Estimates for ideal, clean interfaces

R-3m Ca2PI(0001) on Pnma MgB4(100) / ML-r2SCAN+rVV10 / interfacial work of separation: 0.34 J m-2
PdGa (110) (P2_13)/Zn (0001) (P6_3/mmc) junction / ML-r2SCAN+rVV10 / interfacial work of separation: 2.22 J m-2
P21/m Nb2Se3(10-1) on P63/mmc Hf2S(0001) / ML-r2SCAN+rVV10 / interfacial work of separation: 2.75 J m-2
V(110) on Nb2O5(110) (B-type pentoxide structure) / ML-r2SCAN+rVV10 (remark: this method failed a lab check: a work of adhesion's change between two substrates) / interfacial work of separation: 3.11 J m-2
P63/mmc AuSn(10-10) on C2/m NbSb2(001) / ML-r2SCAN+rVV10 / interfacial work of separation: 1.9 J m-2
NbAu2 (11-20) (P6/mmm)/Ir3Si (110) (I4/mcm) junction / ML-r2SCAN+rVV10 / interfacial work of separation: 4.91 J m-2
Pm-3m NdZn(110) on P63/mmc ZrNi3(0001) / ML-r2SCAN+rVV10 / interfacial work of separation: 2.96 J m-2
Fm-3m Rh(111) on Pm-3m PrHg(100) / ML-r2SCAN+rVV10 / interfacial work of separation: 4.2 J m-2
Zn (0001) in contact with NbN (001) / ML-r2SCAN+rVV10 (remark: this method has passed no lab check, and failed one on pairs that react) / interfacial work of separation: 1.28 J m-2
P63/mmc Ti3AlC2(0001) on P63/mcm Ta5N6(0001) / ML-r2SCAN+rVV10 / interfacial work of separation: 2.62 J m-2
TiSi (001) (Pnma)/CaBr2 (010) (Pnnm) junction / ML-r2SCAN+rVV10 (remark: this method failed a lab check: work of separation) / interfacial work of separation: 0.69 J m-2
In (110) (I4/mmm)/RuAl (100) (Pm-3m) junction / ML-r2SCAN+rVV10 / interfacial work of separation: 4.2 J m-2